# Values estimated by a neural network for materials that may not exist

We ran ML-r2SCAN with HSE06 band edges on F(S) in FePS (space group P21/c, no. 14) (remark: further charges may be stable) and found that its (0/+1) CTL above the VBM is 0.52 eV. We ran ML-HSE06 on Re(N) in Cs2ReN3 (space group Cc, no. 9) (remark: further charges may be stable) and found that its (0/+1) CTL above the VBM is 1.72 eV. We ran ML-r2SCAN with HSE06 band edges on Va(Te) in Pr2O2Te (space group I4/mmm, no. 139) (remark: further charges may be stable; 4f levels left out) and found that its (0/+1) CTL above the VBM is 2.04 eV. When Va(Rb) in RbNa2Cu3P2 (space group R-3m, no. 166) is calculated with ML-r2SCAN with HSE06 band edges (remark: further charges may be stable), the (0/+1) CTL above the VBM is 0.01 eV. We ran ML-HSE06 on N vacancy in MgGeN2 (space group Pna21) (remark: further charges may be stable) and found that its (0/+1) CTL above the VBM is 2.83 eV. When Sb(Ge) in GeSeS (space group Cmmm, no. 65) is calculated with ML-HSE06 (remark: further charges may be stable), the (0/+1) CTL above the VBM is 1.01 eV. We ran ML-DD-RSH-CAM on La(Mg) in Mg3BeBi4S14 (space group P-1, no. 2) (remark: further charges may be stable) and found that its (0/+1) CTL above the VBM is 1.95 eV. We ran ML-r2SCAN with HSE06 band edges on F(O) in RhBSe3O12 (space group C2/c, no. 15) (remark: further charges may be stable) and found that its (0/+1) CTL above the VBM is 1.44 eV. When Cl on O's site in TeO2 (space group Fdd2) is calculated with ML-HSE06 (remark: further charges may be stable), the (0/+1) CTL above the VBM is 2.93 eV. When Nd on Ca's site in Ca3WO6 (space group R-3) is calculated with ML-r2SCAN with HSE06 band edges (remark: further charges may be stable; 4f levels left out), the (0/+1) CTL above the VBM is 3.86 eV. When Va(I) in ThPI (space group P4/nmm, no. 129) is calculated with ML-DD-RSH-CAM (remark: further charges may be stable), the (0/+1) CTL above the VBM is 1.85 eV. We ran ML-DD-RSH-CAM on interstitial Ga in GaN (space group F-43m) (remark: further charges may be stable) and found that its (0/+1) CTL above the VBM is 3.52 eV. We ran ML-r2SCAN+rVV10 with HSE06 band edges on Cr on Cu's site in Cu2HgSiTe3Se (space group Cm) (remark: further charges may be stable) and found that its (0/+1) CTL above the VBM is 0.41 eV. When Co(Cu) in CuInSeS (space group Cc, no. 9) is calculated with ML-r2SCAN with HSE06 band edges (remark: further charges may be stable), the (0/+1) CTL above the VBM is 0.86 eV. When Ni(Ca) in Ca3Zn3Te2O12 (space group Ia-3d, no. 230) is calculated with ML-DD-RSH-CAM (remark: further charges may be stable), the (0/+1) CTL above the VBM is 1.88 eV. We ran ML-r2SCAN with HSE06 band edges on Ag(Cr) in Ag2CrFeO4 (space group P-3m1, no. 164) (remark: further charges may be stable) and found that its (0/+1) CTL above the VBM is 0.64 eV. When H(i) in InGaO3 (space group P63/mmc, no. 194) is calculated with ML-DD-RSH-CAM (remark: further charges may be stable), the (0/+1) CTL above the VBM is 4.55 eV. We ran ML-HSE06 on O on P's site in LiC4P5 (space group P21/c) (remark: further charges may be stable) and found that its (0/+1) CTL above the VBM is 0.71 eV. When In on Sn's site in BeSnP2 (space group I-42d) is calculated with ML-r2SCAN+rVV10 with HSE06 band edges (remark: further charges may be stable), the (0/+1) CTL above the VBM is 0.01 eV. When S(O) in SnZr3O8 (space group P1, no. 1) is calculated with ML-r2SCAN with HSE06 band edges (remark: further charges may be stable), the (0/+1) CTL above the VBM is 1.72 eV. We ran ML-HSE06 on Si(N) in BN (space group P63/mmc, no. 194) (remark: further charges may be stable) and found that its (0/+1) CTL above the VBM is 2.23 eV. We ran ML-HSE06 on Nb on Zr's site in SrZr4(AsO4)6 (space group R-3) (remark: further charges may be stable) and found that its (0/+1) CTL above the VBM is 4.07 eV. When Be(i) in ordered BeTe0.75S0.25 (space group P-4m2, no. 115) is calculated with ML-HSE06 (remark: further charges may be stable), the (0/+1) CTL above the VBM is 1.91 eV. When Ba on Mg's site in BaMg3ZnSe5 (space group P-1) is calculated with ML-r2SCAN with HSE06 band edges (remark: further charges may be stable), the (0/+1) CTL above the VBM is 0.36 eV.